# Values estimated by a neural network for possibly hypothetical materials (not calculations)

Within an ML model of a dielectric-dependent hybrid+SOC, the junction between β-Al0.75In0.25GaO3 and β-Al1.5Ga0.5O3, strained to β-Ga2O3 (010) (remark: this method failed a lab check) is found to have a valence-band offset (β-Al0.75In0.25GaO3 minus β-Al1.5Ga0.5O3) of 0.1 eV.

the junction between Ca0.5Pb0.5SnO3 and SrZrO3, strained to KNbO3 (001) was studied in an ML model of a dielectric-dependent hybrid+SOC (remark: this method failed a lab check), where its valence-band offset (Ca0.5Pb0.5SnO3 minus SrZrO3) equals 1.2 eV.

the junction between YScO3 and Ba0.5Pb0.5Hf0.25Ge0.75O3, strained to NaTa0.25Nb0.75O3 (001) was studied in an ML model of a dielectric-dependent hybrid+SOC (remark: this method failed a lab check), where its valence-band offset (YScO3 minus Ba0.5Pb0.5Hf0.25Ge0.75O3) equals -0.5 eV.

Within an ML model of a dielectric-dependent hybrid+SOC, the junction between BaHf0.25Sn0.75O3 and PbHf0.5Ti0.5O3, strained to PbSn0.5Ti0.5O3 (001) (remark: this method failed a lab check) is found to have a valence-band offset (BaHf0.25Sn0.75O3 minus PbHf0.5Ti0.5O3) of -1.5 eV.

Within an ML model of a dielectric-dependent hybrid+SOC, the junction between SrZrO3 and K0.5Ag0.5Ta0.75Nb0.25O3, strained to KNbO3 (001) (remark: this method failed a lab check) is found to have a valence-band offset (SrZrO3 minus K0.5Ag0.5Ta0.75Nb0.25O3) of -0.6 eV.

Within an ML model of a dielectric-dependent hybrid+SOC, K0.5Na0.5SbO3/LaAlO3 on CaZr0.5Ti0.5O3(001) (remark: this method failed a lab check) is found to have a valence-band offset (K0.5Na0.5SbO3 minus LaAlO3) of -0.7 eV.

BaSn0.25Ti0.75O3/SrZrO3 on BaTiO3(001) was studied in an ML model of a dielectric-dependent hybrid+SOC (remark: this method failed a lab check), where its valence-band offset (BaSn0.25Ti0.75O3 minus SrZrO3) equals 0.5 eV.

the junction between BiGaO3 and KNbO3, strained to YLuO3 (001) was studied in an ML model of a dielectric-dependent hybrid+SOC (remark: this method failed a lab check), where its valence-band offset (BiGaO3 minus KNbO3) equals 0.5 eV.

the junction between β-Ga2O3 and β-AlGaO3, strained to β-In0.25Ga1.75O3 (−201) was studied in an ML model of a dielectric-dependent hybrid+SOC (remark: this method failed a lab check), where its valence-band offset (β-Ga2O3 minus β-AlGaO3) equals 0.2 eV.

the junction between Y0.5Bi0.5Al0.75Sc0.25O3 and K0.5Ag0.5NbO3, strained to K0.5Ag0.5NbO3 (001) was studied in an ML model of a dielectric-dependent hybrid+SOC (remark: this method failed a lab check), where its valence-band offset (Y0.5Bi0.5Al0.75Sc0.25O3 minus K0.5Ag0.5NbO3) equals 0.4 eV.

the junction between LaGaO3 and PbTiO3, strained to LaGaO3 (001) was studied in an ML model of a dielectric-dependent hybrid+SOC (remark: this method failed a lab check), where its valence-band offset (LaGaO3 minus PbTiO3) equals -1.3 eV.

the junction between β-Al1.25In0.5Ga0.25O3 and β-AlIn0.5Ga0.5O3, strained to β-Al1.25In0.25Ga0.5O3 (001) was studied in an ML model of a dielectric-dependent hybrid+SOC (remark: this method failed a lab check), where its valence-band offset (β-Al1.25In0.5Ga0.25O3 minus β-AlIn0.5Ga0.5O3) equals -0.1 eV.